Output of a DFT surrogate for known or invented materials

ML-r2SCAN+rVV10 with HSE06 band edges run on P-3m1 MgBr2(0001) on P-3m1 La2O3(0001) finished: valence offset (film less substrate) = -1.80 eV
ML-r2SCAN+rVV10 with HSE06 band edges run on Pnma YAlO3(100) on Pnma GeSe(100) finished: valence offset (film less substrate) = -3.28 eV
ML-r2SCAN+rVV10 with HSE06 band edges run on rhombohedral Y6WO12(11-20)/cubic PbSe(111) finished: valence offset (film less substrate) = -2.60 eV
ML-r2SCAN+rVV10 with HSE06 band edges run on cubic SrTe(100)/tetragonal BaTiO3(110) finished: valence offset (film less substrate) = 2.65 eV
ML-r2SCAN+rVV10 with HSE06 band edges run on cubic CdTe(111)B/tetragonal CdSnAs2(100) finished: valence offset (film less substrate) = -0.36 eV
ML-r2SCAN+rVV10 with HSE06 band edges run on P42/mnm RuIn3(001) on I41/a SrZnF4(001) finished: valence offset (film less substrate) = 6.21 eV
ML-r2SCAN+rVV10 with HSE06 band edges run on α-NdB3O6(10-1)/tetragonal SnF4(001) (remark: 4f levels left out) finished: valence offset (film less substrate) = 4.12 eV
ML-r2SCAN+rVV10 with HSE06 band edges run on TiO2(110) (P4_2/mnm)/hexagonal LaBr3(11-20) finished: valence offset (film less substrate) = -0.39 eV
ML-r2SCAN+rVV10 with HSE06 band edges run on rhombohedral RbLaSe2(0001)/α-Ge3N4(10-10) finished: valence offset (film less substrate) = 0.65 eV
ML-r2SCAN+rVV10 with HSE06 band edges run on high-temperature BaSiO3(001)/trigonal BaMg2P2(0001) finished: valence offset (film less substrate) = -3.53 eV
ML-r2SCAN+rVV10 with HSE06 band edges run on Fm-3m Rb2PtCl6(110) on R-3c LaAlO3(11-20) finished: valence offset (film less substrate) = -0.75 eV
ML-r2SCAN+rVV10 with HSE06 band edges run on monoclinic La2Si2O7(011)/kesterite-type Cu2ZnSnS4(100) finished: valence offset (film less substrate) = -1.02 eV
ML-r2SCAN+rVV10 with HSE06 band edges run on orthorhombic ZnGeN2(010)/rhombohedral La4Ti3O12(10-14) finished: valence offset (film less substrate) = 1.25 eV
ML-r2SCAN+rVV10 with HSE06 band edges run on cubic GaP(110)/hexagonal ZnO(0001)B, lattice match 2 finished: valence offset (film less substrate) = 1.58 eV
ML-r2SCAN+rVV10 with HSE06 band edges run on cubic GaSb(110)/orthorhombic SiSe2(100) finished: valence offset (film less substrate) = 1.87 eV
ML-r2SCAN+rVV10 with HSE06 band edges run on Fm-3m YN(100) on R-3m GeSb2Te4(0001) finished: valence offset (film less substrate) = 0.02 eV
ML-r2SCAN+rVV10 with HSE06 band edges run on cubic Li2Se(111)/tetragonal CuGaS2(101) finished: valence offset (film less substrate) = -0.37 eV
ML-r2SCAN+rVV10 with HSE06 band edges run on cubic GaN(110)/cubic InP(110) finished: valence offset (film less substrate) = -1.13 eV
ML-r2SCAN+rVV10 with HSE06 band edges run on cubic SrO(100)/rhombohedral AgInO2(01-12) finished: valence offset (film less substrate) = -0.30 eV
ML-r2SCAN+rVV10 with HSE06 band edges run on orthorhombic Bi2GeO5(100)/double perovskite Ca3WO6(010) finished: valence offset (film less substrate) = 0.35 eV
ML-r2SCAN+rVV10 with HSE06 band edges run on cubic CdS(110)/hexagonal CuI(0001)A finished: valence offset (film less substrate) = -1.23 eV
ML-r2SCAN+rVV10 with HSE06 band edges run on cubic KBr(100)/hexagonal GaN(10-10) finished: valence offset (film less substrate) = -1.57 eV
ML-r2SCAN+rVV10 with HSE06 band edges run on rhombohedral RbHoO2(0001)/hexagonal MoSe2(0001) (remark: 4f levels left out) finished: valence offset (film less substrate) = 0.35 eV
ML-r2SCAN+rVV10 with HSE06 band edges run on F-43m GaP(110) on Pnma YScO3(110) finished: valence offset (film less substrate) = 2.60 eV